Machine-learning estimates, not calculations

surrogate r2SCAN+rVV10 predicts that the tetragonal Tb2O2Te (102)/trigonal Ag2BaS2 (0001) interface has a separation work of 0.82 J/m^2.